Estimates for ideal, clean interfaces

ML-r2SCAN+rVV10 gives P3121 Se(10-10) on Fm-3m CeO2(110) a work of separation of 0.42 J/m².
ML-r2SCAN+rVV10 gives cubic TiN (100) on top of tetragonal LaOBr (001) (remark: this method failed a lab check: work of separation) a work of separation of 0.52 J/m².
ML-r2SCAN+rVV10 predicts that cubic ZrRu (111) on top of delafossite PtCoO2 (0001) has a work of separation of 5.54 J/m².
ML-r2SCAN+rVV10 predicts that hexagonal Co (10-10) on top of tetragonal Y2BiO2 (101) has a work of separation of 1.68 J/m².